Estimates, from a fitted model

# ML-estimated energy gap [eV]; ML-estimated room-temperature thermal conductivity [W/(m K)]; ML-estimated volume per atom [Å³]
Cs2Cd0.2Hg5.8S7, 1.64, 0.47, 27.6
CsLiMgS2, 4.33, 1.5, 24.6
Cu3Bi6S8.5Se1.5I, 0.65, 0.47, 24.2
Cs3Li9P4S16, 3.70, 1.4, 22.9
Gd1.6Y0.4O3, 5.52, 4.5, 15.53
HfS1.89Te0.11, 1.41, 4.3, 23.1
H8C2Te0.7Se0.3S2N4Cl2 (P21/c, monoclinic), 3.18, 1.1, 13.72
SrMgZnN2, 2.17, 4.0, 14.42
C3N, 2.83, 36, 11.20
Li2IrO4 (P-62m, hexagonal), 0.49, 4.0, 10.05
SnH5CI1.76Br1.24N2, 1.84, 1.1, 19.49
Ca3Bi2WO9, 3.11, 1.2, 14.23
Sr2NiSi2O7, 4.99, 2.7, 13.62
Lu0.87Nd0.13VO4 (I41/amd, tetragonal), 3.71, 7.0, 13.16
Ga0.95Ni0.05Sb (F-43m, cubic), 0.65, 10, 28.0
CsTe0.5Ge0.5I3, 1.10, 0.29, 43.5
Ca0.05Cd0.95F2, 6.93, 3.0, 13.13
NaK2.85Li0.15SeO5, 4.17, 1.1, 16.30
GdAl4Te6, 1.59, 1.4, 30.4
NaLi2SbCl6, 3.62, 0.60, 23.9
SrZnPdO4, 1.67, 3.1, 13.12
NF3, 9.68, 2.0, 15.70
Ba2Mn7O16, 1.57, 2.9, 11.84
Zr0.98Sc0.02O2, 5.44, 6.3, 11.40
TlPCl8, 2.83, 0.77, 28.6
KBaMn0.3B4.7O9, 2.76, 2.9, 12.50
KPPbSe4, 1.92, 0.63, 29.1
Cs0.2Rb0.8Ca2Nb3O10, 3.51, 1.7, 14.12
Cu2Fe3Se4, 0.46, 3.4, 18.75
Al2CCl2, 2.58, 8, 17.54
Sb0.55Sc0.45SeI, 1.56, 0.76, 31.3
Cs2Cd0.1Hg5.9Te7, 0.83, 0.33, 36.3